Values estimated by a neural network.

Crystal; Symmetry; System; Functional; Remark; Result
Hf8H17BrO2; P21; -; ML-hybrid DFT (HSE06); -; estimated E_gap 0.0 eV
Bi2B3N3Te2S; P321; -; ML-hybrid DFT (HSE06); -; estimated E_gap 0.9 eV
Ba8Cu5Ag2Rh5; Fmmm; -; ML-DFT (r2SCAN); -; estimated E_gap 0.0 eV
ScAl7In2Sb10; Cm; -; ML-r2SCAN+rVV10; -; heat of formation -0.3 eV per atom
Be12Ir3La2Nb; P6/mmm, No. 191; -; ML-DFT (r2SCAN); -; bulk resistivity at room temperature 25 micro-ohm cm
AlAs1−xPx (x = 0.1875)/In0.1875Al0.3125Ga0.5P interface, coherently strained to (001)-oriented AlAs0.625P0.375; -; -; ML-HSE06+SOC; this method failed a lab check; valence-band offset (first layer minus the second layer) 0.0 eV
Ag2NiGeS4; P1; (101) surface; ML-r2SCAN+rVV10; -; specific surface energy 0.5 J/m²
K2NpBr6; P21/c; -; ML-DFT (r2SCAN); -; ε_∞ (r2SCAN) 3.1
Nb2O5 (100) deposited on CaO2 (001); -; -; ML-r2SCAN+rVV10 with HSE06 band edges; -; valence-band offset (film minus the substrate) -1.6 eV
Re (0001)/Li3PO4 (010); -; -; ML-r2SCAN+rVV10 with HSE06 band edges; -; Schottky barrier height for electrons 4.1 eV
glassy Al0.87Hf0.09La0.04Ox; -; -; ML-r2SCAN+rVV10; a learned potential made the glass; density (d) 4.1 g/cc
AlCoS3; P63/mmc; -; ML-hybrid DFT (HSE06); -; high-frequency dielectric constant 8
glassy Si0.71La0.23Ti0.06O1.89; -; -; ML-DFT (r2SCAN); a learned potential made the glass; energy of formation -3.1 eV per atom
Fe4Al3Ge; I4/mmm; (101) surface; ML-DFT-PBEsol; -; specific surface energy 2.3 J/m²
amorphous Sb17Ga13S47Te23; -; -; ML-r2SCAN+D3; a learned potential made the glass; estimated electronic band gap ignoring tail states 1.2 eV
CuHfPtRh; Pmmm, No. 47; -; ML-DFT (r2SCAN); -; incompressibility 215 GPa
C5MgSi5; P-4m2, No. 115; -; ML-GW (G0W0 from r2SCAN); -; estimated E_gap 2.0 eV
monolayer SnO on Au(111); -; -; ML-r2SCAN+rVV10 with HSE06 band edges; this method failed a lab check; Schottky barrier height for electrons 1.5 eV
La15ScSnZn2; P6/mmm, No. 191; -; ML-DFT (r2SCAN); -; plasma frequency 2.5 eV
filled skutterudite Fe4P12Y; -; -; ML-DFT (r2SCAN); -; estimated E_gap 0.0 eV
AgCaGaSi2; I-4m2, No. 119; -; ML-DFT (r2SCAN); -; heat of formation -0.3 eV per atom
AgGa7O24Y8; P1, No. 1; -; ML-DFT (r2SCAN); -; heat of formation -2.8 eV per atom
β-B3Si; -; S(i) center; an ML model of the study of a defect (r2SCAN, against HSE06's band edges); further charges may be stable; E_form (mid-gap Fermi level, growth conditions favoring the defect) 3.2 eV
Si (111) with a Lu5Si3 overlayer; -; -; ML-DFT (r2SCAN); -; interface energy 0.8 J/m²